| crystal | symmetry | method | index of refraction at 589 nm |
|---|---|---|---|
| SrPdSnSe4 | P21/m | ML-r2SCAN shifted to the HSE06 gap | 3.71 |
| NaBiTeMoO8 | I-4 | ML-r2SCAN shifted to the HSE06 gap | 2.24 |
| Bi2Ti2Gd2O9 | C2/c | ML-r2SCAN shifted to the HSE06 gap | 2.48 |
| ordered Ba0.5Ca0.5Bi2O4 | R3m | ML-r2SCAN shifted to the HSE06 gap + SOC | 2.55 |
| ordered K0.5Na0.5ScCl4 | P2/m | ML-r2SCAN+rVV10 shifted to the HSE06 gap | 1.75 |
| Pr3KGe4O13 | P-1 | ML-r2SCAN shifted to the HSE06 gap | 1.82 |
| NpTlNaCl6 | P-31c | ML-r2SCAN+U+rVV10 shifted to the HSE06 gap | 1.81 |
| AgKRbCl3 | P2_1/m | ML-r2SCAN+rVV10 shifted to the HSE06 gap | 1.66 |
| AlK6Sb3 | P2_1/m | ML-r2SCAN+rVV10 shifted to the HSE06 gap | 3.35 |
| GaCs3As2 | P2_1/c | ML-r2SCAN+rVV10 shifted to the HSE06 gap | 3.01 |
| FrNa3MoW3O14 | P-1 | ML-r2SCAN shifted to the HSE06 gap | 1.93 |
| La2BaS4 | I-42d | ML-r2SCAN+rVV10 shifted to the HSE06 gap | 2.68 |
| Fe3Li5O8 | C2 | ML-r2SCAN+U shifted to the HSE06 gap | 2.59 |
| Ga3Co3PbS10 | Fmm2 | ML-r2SCAN shifted to the HSE06 gap | 3.58 |
| Ag3Ti2NaI12O36 | Cm | ML-r2SCAN shifted to the HSE06 gap | 2.11 |
| TlIn2ScO6 | R3 | ML-r2SCAN shifted to the HSE06 gap | 2.21 |
| AgGa3As2Te2 | P-4m2 | ML-r2SCAN+rVV10 shifted to the HSE06 gap | 3.60 |
| ordered K0.5Rb0.5CdBr4 | P31c | ML-r2SCAN+U+rVV10 shifted to the HSE06 gap | 1.96 |
| InPO4 | I41/amd | an ML model of an independent-particle absorption spectrum (r2SCAN, shifted to HSE06's gap) | 1.77 |
| C12H7N2O7La | Pna21 | ML-r2SCAN+rVV10 shifted to the HSE06 gap | 1.90 |
| CuMg8N6 | P6_3/mcm | ML-r2SCAN shifted to the HSE06 gap | 2.23 |
| Tl2Be2MnLiF9 | Pnma | ML-r2SCAN shifted to the HSE06 gap | 1.63 |
| Li2O(SeO4) | Pnnm | ML-r2SCAN shifted to the HSE06 gap | 1.66 |
| TiF4 | Cmmm | ML-r2SCAN+rVV10 shifted to the HSE06 gap | 1.63 |